ML-hybrid DFT (HSE06) gives Y4HfAs5 in I4/m an estimated energy band gap of 0.0 eV.
ML-hybrid DFT (HSE06) predicts that Ca(SCN)2 in C2/c has an estimated energy band gap of 4.7 eV.
ML-GW (G0W0@r2SCAN) predicts that orthorhombic AsCu2Li4P in Pmn21, no. 31 has an estimated energy band gap of 1.2 eV.
ML-DD-r2SCANH with spin-orbit coupling predicts that CuLaGeSe4 in I-4 has an estimated energy band gap of 1.9 eV.